Machine-learning estimates, not calculations

Formula; Symmetry; System; Functional; Remark; Result
zinc-blende gallium arsenide; -; Ga–Re defect pair (Ga_As–Re_Ga); ML-HSE06; shallow levels aren't counted; (2-/-) thermodynamic transition level above the valence band edge 1.21 eV
diamond cubic silicon; #227; substitutional Sb atom neighboring a vanadium interstitial defect; ML-HSE06; shallow levels aren't counted; (0/+) thermodynamic transition level above the valence band edge 0.95 eV
cubic yttrium oxide; -; W–H defect pair (W_Y–H_i); ML-HSE06; shallow levels aren't counted; (+/2+) thermodynamic transition level above the valence band edge 2.74 eV
monoclinic hafnium oxide; -; Ag–B defect pair (Ag_Hf–B_Hf); surrogate HSE06; shallow levels aren't counted; (4-/3-) thermodynamic transition level above the valence band edge 2.45 eV
h-BN; P63/mmc; C on N's site next to Y on B's site; ML-predicted HSE06; shallow levels aren't counted; (-/0) thermodynamic transition level above the valence band edge 3.01 eV
4H-silicon carbide; -; Si–Fe defect pair (Si_C–Fe_i); ML-HSE06; shallow levels aren't counted; (2+/3+) thermodynamic transition level above the valence band edge 0.08 eV
theta-alumina; -; Cl–H defect pair (Cl_i–H_i); estimated HSE06; shallow levels aren't counted; (+/2+) thermodynamic transition level above the valence band edge 1.79 eV
ceria (CeO2); #225; iron-for-cerium substitution next to a phosphorus-for-cerium substitution; ML-predicted HSE06; shallow levels aren't counted; (-/0) thermodynamic transition level above the valence band edge 2.35 eV
cubic diamond (carbon); -; P–N defect pair (P_C–N_i); ML-estimated HSE06; shallow levels aren't counted; (+/2+) thermodynamic transition level above the valence band edge 0.3 eV
wurtzite zinc oxide; -; C–Hf defect pair (C_Zn–Hf_Zn); estimated HSE06; shallow levels aren't counted; (2+/4+) thermodynamic transition level above the valence band edge 1.32 eV
monoclinic ZrO2; P21/c; vacancy of Zr next to interstitial Ni; ML-HSE06; shallow levels aren't counted; (3-/2-) thermodynamic transition level above the valence band edge 3.33 eV
cubic zinc sulfide; -; Hf–W defect pair (Hf_Zn–W_Zn); ML-predicted HSE06; shallow levels aren't counted; (+/2+) thermodynamic transition level above the valence band edge 2.16 eV
rutile tin dioxide; -; N–S defect pair (N_O–S_O); estimated HSE06; shallow levels aren't counted; (-/0) thermodynamic transition level above the valence band edge 2.49 eV
wurtzite aluminum nitride; -; Sn–H defect pair (Sn_Al–H_i); ML-HSE06; shallow levels aren't counted; (2-/0) thermodynamic transition level above the valence band edge 5.11 eV
zinc-blende SiGe; #216; Al–Au defect pair (Al_Si–Au_Si), chemically ordered alloy; ML-estimated HSE06; shallow levels aren't counted; (2-/-) thermodynamic transition level above the valence band edge 0.62 eV
zircon (ZrSiO4); -; Y–C defect pair (Y_Zr–C_i); surrogate HSE06; shallow levels aren't counted; (0/+) thermodynamic transition level above the valence band edge 3.14 eV
zinc-blende gallium phosphide; -; Al–W defect pair (Al_Ga–W_Ga); surrogate HSE06; shallow levels aren't counted; (0/+) thermodynamic transition level above the valence band edge 1.43 eV
monoclinic HZO; #7; Sr–Ta defect pair (Sr_Zr–Ta_Hf), chemically ordered alloy; ML-HSE06; shallow levels aren't counted; (+/2+) thermodynamic transition level above the valence band edge 0.51 eV
bixbyite indium oxide; -; B–Si defect pair (B_In–Si_In); estimated HSE06; shallow levels aren't counted; (2+/3+) thermodynamic transition level above the valence band edge 0.14 eV
zinc-blende aluminum arsenide; #216; Ga–Re defect pair (Ga_Al–Re_Al); ML-predicted HSE06; shallow levels aren't counted; (-/0) thermodynamic transition level above the valence band edge 1.94 eV
wurtzite gallium nitride; -; Hf–W defect pair (Hf_Ga–W_Ga); ML-predicted HSE06; shallow levels aren't counted; (+/2+) thermodynamic transition level above the valence band edge 2.42 eV
MgO; Fm-3m; Al on Mg's site next to Cu on Mg's site; ML-estimated HSE06; shallow levels aren't counted; (0/+) thermodynamic transition level above the valence band edge 3.26 eV
wurtzite BeO; P63mc; Nb on Be's site next to interstitial H; ML-estimated HSE06; shallow levels aren't counted; (3+/4+) thermodynamic transition level above the valence band edge 1.93 eV
rutile TiO2; P42/mnm; C on O's site next to interstitial Fe; surrogate HSE06; shallow levels aren't counted; (+/2+) thermodynamic transition level above the valence band edge 2.55 eV
alpha-quartz silica; #154; Mg–Na defect pair (Mg_Si–Na_i); ML-predicted HSE06; shallow levels aren't counted; (0/+) thermodynamic transition level above the valence band edge 1.46 eV
β-silicon nitride; #176; Si–Li defect pair (Si_N–Li_i); ML-predicted HSE06; shallow levels aren't counted; (0/2+) thermodynamic transition level above the valence band edge 2.4 eV
rutile GeO2; P42/mnm; C on O's site next to C on O's site; ML-HSE06; shallow levels aren't counted; (+/2+) thermodynamic transition level above the valence band edge 2.45 eV
hexagonal lanthanum oxide; #164; Hf–Na defect pair (Hf_La–Na_i); surrogate HSE06; shallow levels aren't counted; (-/0) thermodynamic transition level above the valence band edge 5.16 eV
diamond-cubic germanium; #227; Ga–Mg defect pair (Ga_Ge–Mg_Ge); surrogate HSE06; shallow levels aren't counted; (-/0) thermodynamic transition level above the valence band edge 0.01 eV
2H-molybdenum disulfide; -; vacancy–Co defect pair (V_Mo–Co_i); ML-estimated HSE06; shallow levels aren't counted; (3-/2-) thermodynamic transition level above the valence band edge 1.4 eV
sinoite (disilicon dinitride oxide); -; Be–Mg defect pair (Be_Si–Mg_Si); surrogate HSE06; shallow levels aren't counted; (3-/2-) thermodynamic transition level above the valence band edge 2.82 eV
2H-tungsten disulfide; #194; vacancy–Na defect pair (V_W–Na_i); ML-estimated HSE06; shallow levels aren't counted; (2-/-) thermodynamic transition level above the valence band edge 0.82 eV